Read every value below as a machine-learned estimate of what the stated method would give, not as a calculation or measurement. Some random noise has been added.

Question: For V(110) on Zr-ended 211 MAX-type Zr2SnC(0001) with F at 0.31 monolayer coverage trapped beneath the film (remark: this method has passed no lab check, and failed one on pairs that react), what is the relaxed separation work in ML-predicted r2SCAN+rVV10? Answer: about 2.18 J/m².
With exchange and correlation described by ML-predicted r2SCAN, the work of separation (relaxed separated slabs minus the joined interface, per unit area, with the impurity on its preferred side) for Cu(001) on zircon-type HfSiO4(101) with a sheet density of 6.0e14 O atoms per cm² where the two meet (remark: not checked against measurements) is 0.7 J/m2.
In the case of the Pt(111)/rock salt-type VN(001) junction incorporating N at an areal density of 9.8 nm^-2 (remark: this method has passed no lab check, and failed one on pairs that react), the relaxed separation work from ML-predicted r2SCAN+rVV10 is about 1.4 J/m².
The ML-predicted r2SCAN functional places the interfacial work of separation (both surfaces relaxed, impurity retained by the one that binds it more strongly) for rock salt-type ZrN(110) coated with Mo(110), with F at 11.3 atoms per nm² at the boundary (remark: not checked against measurements) at about 0.2 J/m2.
The ML-predicted r2SCAN+rVV10 data give the relaxed separation energy per unit area for the Pd(111)/polar orthorhombic hafnia-type HfO2(210) boundary decorated with 7.0 atoms/nm² of F (remark: this method failed a lab check: a work of adhesion's change between two substrates) as about 1.6 J/m².
What does ML-predicted r2SCAN give for the work of separation (relaxed, with the impurity staying on whichever surface gives the lower energy) of an interface holding 11.9 C atoms per square nanometre between Pb(001) and Si-ended Mo3Si(110) (A15 structure) (remark: not checked against measurements)? about 0.5 J/m2.
For a system consisting of the interface between Tl(0001) and molybdenum disilicide-type MoSi2(001) containing O at 8.8 atoms per nm² (remark: not checked against measurements), the ML-predicted r2SCAN impurity-modified work of separation is 0.89 J/m2.
